Estimates, from a fitted model

Columns: ML-estimated Debye temperature [kelvins]; ML-estimated thermal conductivity [W/(m K)]; ML-estimated volume per atom [Å³]; ML-estimated melting temperature [K]; ML-estimated Young modulus [GPa]
FTe, 180 2.1 22 570 30.3
GdSnRu, 260 6.5 21 1700 128
K3H6Na2PO8, 380 1.0 12.0 810 41.6
Sn3FeLa, 230 11 24 1200 89
CsOs1.6Ru0.4As2, 200 6.1 23 1600 76
Mg0.9Al0.1 (Im-3m, #229), 390 56 22 850 54
Fe2Sb, 260 7.0 15.4 1200 84
Pd2.95Ga0.71Si0.29, 320 27 14.4 1400 177
Ce3Ge6Cu20, 300 20 14.7 1300 129
Ni2CeTe2C, 230 2.1 19.3 1400 87
Mg0.25Hg0.75Se, 160 0.9 28 1100 39.7
fluorine, 160 2.3 15.2 78 8.9
PtZnCa3O6 (R-3c, #167), 440 1.8 12.2 1900 158
Co2CsO3, 270 4.0 16.6 1400 62
P63mc Ce0.94Pr0.06AgGe, 250 1.6 23 1500 96
Cu8SnS6, 270 1.0 16.8 1200 67
PtPdCo2, 330 80 13.1 1700 214
SnAg2CaSe4, 160 0.46 26 1100 33.1
Eu2MnAs2, 230 2.1 26 1600 74
LaSr0.76Ba0.24NiO4, 390 2.9 13.4 1800 157
AgAlCsH5F4, 240 0.9 13.3 530 29.4
CdNi2, 300 35 13.5 1300 135
Mn0.081Ta0.729CoSb, 310 3.5 17.7 1500 173
Rh2TiTl, 280 19 15.6 1700 165
CoInSe3, 210 2.1 22 1100 58
Zr3Zn3Sn9Ni7Ba, 310 15 18.6 1400 138
OsEr2Ge2, 280 2.0 19.8 1900 152
V0.69Ta0.31, 290 14 15.2 2200 124
CaAl0.16Co0.92Si0.768Ge1.152O6, 520 2.8 11.5 1600 140
P-6m2 Ta1.03Se1.88S0.12, 200 3.8 22 1600 70
RhNiCoFeAl5Mn, 480 17 12.8 1500 219
Sc2Pd, 280 10 20 1500 78